Estimates, from a fitted model

Columns: ML-estimated band gap [electron volts]; ML-estimated mean atomic volume [Å³ per atom]; ML-estimated highest optical mode frequency [meV]; ML-estimated coefficient of thermal conductivity [W/(m K)]; ML-estimated heat of formation [eV/atom]
Cu3 Na1 O6 Ti2 is 2.29, 12.00, 97, 1.89, -2.12
Cd1 Cs4 P2 is 1.39, 43.4, 42, 0.67, -0.47
SmOI is 4.35, 24.8, 58, 2.85, -2.99
Al1 Cr1 O4 Pb1 is 2.52, 12.99, 100, 2.39, -2.38
SnZr0.74Ti0.26Se3 is 0.84, 25.4, 34, 0.80, -1.02
Ni0.95Mg0.05Ta2O6 is 3.71, 11.27, 110, 4.44, -2.71
MoRe0.01Se1.99 is 1.43, 20.1, 44, 28.8, -0.80
Hf1 O6 Sm2 Zn1 is 4.95, 12.71, 85, 2.34, -3.42